Approximate values: calculated results with some random noise added.

Entry for zirconium disilicide (111) with a silver(111) overlayer: approximate r²SCAN+rVV10 reversible work per unit area to separate the interface into two free surfaces = about 2.4 J/m2.
In approximate r²SCAN+rVV10, the work per unit area to separate the interface into two free surfaces associated with gallium germanium telluride (0001) (R-3m) covered by zinc phosphide (101) (P42/nmc) is about 0.43 J/m2.
For the work per unit area to separate the interface into two free surfaces of hafnium oxide (100) (P42/nmc) covered by LaPd3(110) (Pm-3m) (remark: this method failed a lab check: work of separation), approximate r²SCAN+rVV10 yields about 1.3 J/m2.
Going by approximate r²SCAN+rVV10, the work per unit area to separate the interface into two free surfaces for Cc Cu2GeS3(010) on P42/nmc HfO2(100) should be 1.63 J/m2.
When magnesium phosphide (110) (Ia-3) covered by zirconia(110) (Fm-3m) is treated with approximate r²SCAN+rVV10, the work per unit area to separate the interface into two free surfaces is about 1.8 J/m2.
When lead zirconate (100) (Pbam) covered by nickel diantimonide (110) (Pnnm) (remark: this method failed a lab check: work of separation) is treated with approximate r²SCAN+rVV10, the work per unit area to separate the interface into two free surfaces is about 0.76 J/m2.
The short answer is that the approximate r²SCAN+rVV10 work per unit area to separate the interface into two free surfaces for zirconia(100) (P42/nmc) covered by BaAu2P4(001) (Fddd) is about 1.3 J/m2.
The approximate r²SCAN+rVV10 number for the work per unit area to separate the interface into two free surfaces of NaMgAs(001) (P4/nmm) covered by TaNi3(010) (Pmmn) (remark: this method failed a lab check: work of separation) is about 2.0 J/m2.
Here the reversible work per unit area to separate the interface into two free surfaces for Ti-ended titanium diboride (0001) with an aluminum(001) overlayer is given by approximate r²SCAN+rVV10 as about 4.1 J/m2.
With approximate r²SCAN+rVV10, the work per unit area to separate the interface into two free surfaces for Pm-3m NiAl(111) on P-3c1 Mg4Nb2O9(0001) (remark: this method failed a lab check: work of separation) is about 1.17 J/m2.
Property: work per unit area to separate the interface into two free surfaces; system: Fm-3m LaTe(100) on R-3c LaAlO3(11-20) (remark: this method failed a lab check: work of separation); approximate r²SCAN+rVV10 value: 1.3 J/m2.
Modelling indium monoselenide (0001) (P63/mmc) covered by zirconium disilicide (010) (Cmcm) (remark: this method failed a lab check: work of separation) with approximate r²SCAN+rVV10, one finds that the work per unit area to separate the interface into two free surfaces is about 1.64 J/m2.
